Estimates, from a fitted model

Columns: ML-estimated atomic volume [Å³]; ML-estimated heat of formation [eV/at.]
Sr-Ga compound SrGa, 31.4 -0.45
ErSi6Ni9Rh4, 12.58 -0.67
calcium zinc tin sulfide (Ca3ZnSn2S8), 24.3 -1.39
aluminum tungsten germanide (Al5W2Ge5), 16.76 -0.15
cesium titanium iron bromide (Cs3TiFeBr10), 33.6 -1.56
molybdenum nickel fluoride (MoNiF6), 12.93 -2.51
monoclinic lanthanum magnesium erbium nitride (La2MgErN6) [P2_1/c], 13.83 -1.17
cobalt zinc oxide (Co0.36Zn0.64O), 11.02 -1.60
strontium lanthanum oxide (Sr5LaO6), 17.15 -3.12
dysprosium molybdenum sulfide (DyMo6S8), 17.92 -0.98
C6H11NGe, 10.02 -0.08
potassium titanium indium oxide (KTi2InO6), 12.64 -2.78
CdCl2O8, 13.89 -0.36
MnV4P4O19, 11.51 -2.50
Nb3Zn4AgO9F6, 12.39 -2.52
Eu-Ni compound Eu6Ni, 40.1 -0.12
V2P3H7BrO13, 10.70 -1.88
Y-Mg-Co compound Y4MgCo, 26.7 -0.18
Li-Mg-Hg compound LiMgHg, 19.17 -0.34
NaSe2NO4F2, 14.85 -1.07
Sn-Ag compound SnAg, 22.2 -0.01
aluminum gallium oxide (Al1.88Ga0.12O3), 8.75 -3.41
Ti2Ag2As2Se11, 23.9 -0.47
sodium chromium vanadium oxide (NaCrV2O7), 12.54 -2.39